Estimates, from a fitted model

ML-estimated band gap [eV]
BiSBr0.43Cl0.57 1.85
LuFe1.5V0.5O4 1.26
La2ZrSe5 1.08
GeIr2S6 1.54
SnMgP14 (space group Pnma) 1.31
BaCu2Ge0.39Sn0.61Se4 1.61
Ge0.96V0.04S2 (space group P-3m1) 2.55
Ba0.2Ca0.8N2H4 4.12
CsGaSe2.95O0.05 2.06
Yb2ZrS5 1.64
Ag2Rb3I5 3.46
Cs0.7Rb0.3Ag0.84Cl3 1.64
Tl2ScNd2F11 5.67
Ga4Pr2Sb4O19 3.71
LiH3C4Br2N2 3.38
Y(InS2)3 1.27